# Approximate values from a learned model for real and hypothetical materials (not first-principles results)

[ML-r2SCAN+rVV10 with HSE06 band edges] hexagonal OSe3W2 in P-6m2, V_O, optimal growth conditions for forming the defect (remark: further charges may be stable): E_form (EF at midgap) = 1.72 eV
[ML-HSE06 hybrid DFT] trigonal Al4CsHgTe8 in P312, Mg_Al (remark: further charges may be stable): (+/0) defect level above the top of the valence band = 0.26 eV
[ML-r2SCAN+U+rVV10] monoclinic O3SiZn in C2/m: estimated electronic band gap = 3.96 eV
[ML-r2SCAN meta-GGA] amorphous zirconia/IrSc interface (remark: a learned potential made the glass; this method failed a lab check): eWF = 3.72 eV
[ML-r2SCAN meta-GGA] orthorhombic Au3Ir3La4Y2Zn12 in Amm2: Drude plasma energy ħΩ_p = 3.06 eV
[ML-r2SCAN meta-GGA] LaPr3P20O56 in I213, (110) surface (remark: 4f levels left out): ionisation energy = 7.74 eV
[ML-HSE06 with spin–orbit coupling] gallium nitride/Mg0.25Zn0.75O interface, (10−10) orientation, at the in-plane lattice constant of ZnO (remark: this method failed a lab check): ΔEv (GaN relative to Mg0.25Zn0.75O) = 0.21 eV
[an ML model of the study of a defect (r2SCAN, against HSE06's band edges)] orthorhombic O7Tl2U2 in Imma, F_O (remark: further charges may be stable): E_f(defect) at EF = (EV + EC)/2 for the most favorable chemical potentials = 0.00 eV
[ML-r2SCAN meta-GGA] Ag(Sn) alloy at 400 K: ΔG_seg at grain boundaries = -0.17 eV
[ML-r2SCAN meta-GGA] Ti4Cr7Si6 in P3 (remark: without LO-TO splitting): maximum zone-center phonon frequency (no LO-TO splitting) = 442 1/cm
[ML-r2SCAN+rVV10 with HSE06 band edges] monoclinic C13H16O4S2 in P2_1, V_C (remark: further charges may be stable): (0/-) defect level above the top of the valence band = 3.92 eV
[ML-HSE06 with spin–orbit coupling] gallium antimonide/AlAs0.6875P0.3125 interface, (001) orientation, at the in-plane lattice constant of GaAs (remark: this method failed a lab check): ΔEv (GaSb relative to AlAs0.6875P0.3125) = 1.83 eV